Surrogate-model predictions

| crystal | functional | separation work [J m-2] |
|---|---|---|
| ZrSi(010) [Cmcm] grown on PtGe(001) [Pnma] | ML-r²SCAN+rVV10 | 2.22 |
| YPt$_{2}$(100) [Fd$\bar{3}$m] grown on W(110) [Im$\bar{3}$m] | ML-r²SCAN+rVV10 | 4.18 |